crystal	space group	functional	density [g/cm³]
TiInAgAu	I-4m2	ML-DFT-r2SCAN	10.7